Estimated by a model fitted to DFT

compound; symmetry; case; method; migration barrier [eV]
4H-SiC; P63mc, hexagonal; interstitial tantalum (Ta_i) diffusion, q=+5; surrogate DFT-HSE06; 2.18
tetragonal ZrO2; P42/nmc, tetragonal; diffusion of oxygen-site carbon via oxygen vacancies, q=0; ML-estimated DFT-r2SCAN; 1.43
zincblende GaP; F-43m, cubic; diffusion of phosphorus-site silicon via phosphorus vacancies, q=-1; surrogate DFT-HSE06; 2.73
HfO2; Pca21; Sc migration by the interstitial mechanism, polar orthorhombic, charge +3; surrogate DFT-r2SCAN; 2.46
LaAlO3; R-3c; N migration by the interstitial mechanism, rhombohedral, charge +3; ML-DFT-HSE06; 1.57
ZnTe; F-43m; Mo migration by the interstitial mechanism, zinc-blende, charge 0; ML-estimated DFT-r2SCAN; 1.03
rutile TiO2; P42/mnm, tetragonal; interstitial arsenic (As_i) diffusion, q=+3; surrogate DFT-r2SCAN; 1.38
tetragonal SnO; P4/nmm, tetragonal; interstitial hafnium (Hf_i) diffusion, q=+2; ML-predicted DFT-r2SCAN; 1.4